Estimated by a model fitted to DFT

| crystal | theory | remark | result |
|---|---|---|---|
| TiSb$_2$(101) grown on AuSn(10$\bar{1}$0) | ML-predicted r2SCAN+rVV10 | - | separation work 1.12 J m-2 |
| Rh(001) on HfSiO4(101) (zircon structure) | ML-predicted r2SCAN+rVV10 | this method failed a lab check: a work of adhesion's change between two substrates | ideal work of separation (W$_{sep}$) 1.82 J m-2 |
| P63/mmc Re(10-10) on P213 CoSi(111) | ML-predicted r2SCAN+rVV10 | - | separation work 4.63 J m-2 |
| Cu$_2$GeSe$_3$(010) grown on CuAlSe$_2$(101) | ML-predicted r2SCAN+rVV10 | - | separation work 0.52 J m-2 |
| Fm-3m ThGe(100) on P63/mmc SrAgP(10-10) | ML-predicted r2SCAN+rVV10 | this method failed a lab check: work of separation | separation work 1.24 J m-2 |
| CoPt(001) grown on Ir$_3$Si$_4$(100) | ML-predicted r2SCAN+rVV10 | - | separation work 4.31 J m-2 |
| Na$_2$Te(111) grown on CaBr$_2$(010) | ML-predicted r2SCAN+rVV10 | - | separation work 0.2 J m-2 |
| DyH$_2$(111) grown on TiO$_2$(100) [P4$_2$/mnm] | ML-predicted r2SCAN+rVV10 | this method failed a lab check: work of separation | separation work 1.78 J m-2 |
| P63/mmc Cr2AlC(0001) on P63mc BeO(0001)A | ML-predicted r2SCAN+rVV10 | this method failed a lab check: work of separation | separation work 2.49 J m-2 |
| HfSi$_2$(021) grown on Cu(100) | ML-predicted r2SCAN+rVV10 | - | separation work 3.07 J m-2 |
| Zr$_5$Al$_3$C(10$\bar{1}$0) grown on VN(100) | ML-predicted r2SCAN+rVV10 | - | separation work 2.91 J m-2 |
| Nb$_3$Ge(110) grown on CaTi$_2$O$_4$(001) | ML-predicted r2SCAN+rVV10 | - | separation work 2.33 J m-2 |
| La(001) coating on C-terminated WC(0001) (tungsten carbide structure) | ML-predicted r2SCAN+rVV10 | this method has passed no lab check, and failed one on pairs that react | ideal work of separation (W$_{sep}$) 5.26 J m-2 |
| Ir(100) grown on AgLaOS(102) | ML-predicted r2SCAN+rVV10 | this method failed a lab check: work of separation | separation work 2.03 J m-2 |
| IrSi(011) grown on HoS(100) | ML-predicted r2SCAN+rVV10 | - | separation work 1.9 J m-2 |
| Nb$_5$Te$_4$(110) grown on Li(100) | ML-predicted r2SCAN+rVV10 | - | separation work 1.09 J m-2 |
| Ir(111) on TaN-ended TaN(0001) (ε-TaN structure) | ML-predicted r2SCAN+rVV10 | this method has passed no lab check, and failed one on pairs that react | ideal work of separation (W$_{sep}$) 3.09 J m-2 |
| InF$_3$(10$\bar{1}$4) grown on ZnTe(110) | ML-predicted r2SCAN+rVV10 | - | separation work 0.82 J m-2 |
| YbHg(110) grown on TiNiSn(110) | ML-predicted r2SCAN+rVV10 | this method failed a lab check: work of separation | separation work 2.42 J m-2 |
| RuAl(110) grown on Ti$_3$AlC(110) | ML-predicted r2SCAN+rVV10 | - | separation work 4.79 J m-2 |
| Im-3m Li(110) on I4/m Nb21S8(110) | ML-predicted r2SCAN+rVV10 | - | separation work 2.03 J m-2 |
| CsF(100) grown on cubic ZrO$_2$(111) | ML-predicted r2SCAN+rVV10 | - | separation work 0.63 J m-2 |
| Mo$_2$N(101) grown on SnSe(100) [Pnma] | ML-predicted r2SCAN+rVV10 | this method failed a lab check: work of separation | separation work 2.61 J m-2 |
| Nb$_5$Se$_4$(110) grown on tetragonal MoO$_2$(100) | ML-predicted r2SCAN+rVV10 | - | separation work 0.91 J m-2 |